formula & space group & case & theory & frequency below which heat is carried (90%) [cm-1] \\
\hline
rhombohedral Nd6IrO12 & R-3 & at a temperature of 300 K & ML-r2SCAN meta-GGA & 125 \\
orthorhombic Ca4GaNbO8 & Cmmm & at a temperature of 300 K & ML-r²SCAN+U & 363 \\
orthorhombic K3LaP2 & Ibam & at a temperature of 300 K & ML-r²SCAN+rVV10 & 133 \\
monoclinic ZnMg5O6 & C2/m & at a temperature of 300 K & ML-r2SCAN meta-GGA & 357 \\
orthorhombic Bi2CdSiO6 & Pbcn & at a temperature of 300 K & ML-r2SCAN meta-GGA & 360 \\
monoclinic Ca2ScUS6 & P21/c & at a temperature of 300 K & ML-r2SCAN meta-GGA & 147 \\
Ba2TiSe4 & P21/m & at 300 K & ML-r²SCAN+rVV10 & 101 \\
monoclinic ZnInAlTe2S2 & C2 & at a temperature of 300 K & ML-r2SCAN meta-GGA & 61.9 \\
tetragonal Rb2PdH4 & I4/mmm & at a temperature of 300 K & ML-r2SCAN meta-GGA & 70.7 \\
monoclinic UAl3In3N8 & P21 & at a temperature of 300 K & ML-r2SCAN meta-GGA & 132 \\
Ca2PbBr6 & R-3m & at 300 K & ML-r²SCAN+rVV10 & 95 \\
cubic TlNiF3 & Pm-3m & at a temperature of 300 K & ML-r²SCAN+U & 261 \\
monoclinic Ca2Y2O5 & C2/m & at a temperature of 300 K & ML-r2SCAN meta-GGA & 218 \\
monoclinic lanthanum orthoniobate & P2/c & at a temperature of 300 K & ML-r2SCAN meta-GGA & 280 \\
tetragonal Cu2BeGeO4 & I-4 & at a temperature of 300 K & ML-r²SCAN+rVV10 & 242 \\
tetragonal LiAsTeO6 & P-421m & at a temperature of 300 K & ML-r2SCAN meta-GGA & 196 \\
orthorhombic Zn5Ga2Au2SO8 & P21212 & at a temperature of 300 K & ML-r²SCAN+rVV10 & 159 \\
AgCd2ScS4 & C2/m & at 300 K & ML-r²SCAN+rVV10 & 174 \\
monoclinic La2CuTe4 & P21/c & at a temperature of 300 K & ML-r2SCAN meta-GGA & 97 \\
tetragonal Al2TeS4 & I4/m & at a temperature of 300 K & ML-r²SCAN+rVV10 & 178 \\
monoclinic CrSiS3 & P21/m & at a temperature of 300 K & ML-r²SCAN+rVV10 & 184 \\
orthorhombic Sr3CaSi4N8 & Cmce & at a temperature of 300 K & ML-r2SCAN meta-GGA & 453 \\
orthorhombic RbCaPO4 & Pnma & at a temperature of 300 K & ML-r2SCAN meta-GGA & 192 \\
rhombohedral Rb2Ti(IO3)6 & R-3 & at a temperature of 300 K & ML-r2SCAN meta-GGA & 198 \\